Machine-learning estimates, not calculations

{"compound": "Pnma NaMgF3(010) on top of P-43m Cu3TaSe4(110)", "method": "ML-r2SCAN+rVV10", "work of separation [J/m²]": 0.41}
{"compound": "P4132 Ta3Al2C(100) on Fm-3m CaTe(100)", "method": "ML-r2SCAN+rVV10", "remark": "this method failed a lab check: work of separation", "work of separation [J/m²]": 1.19}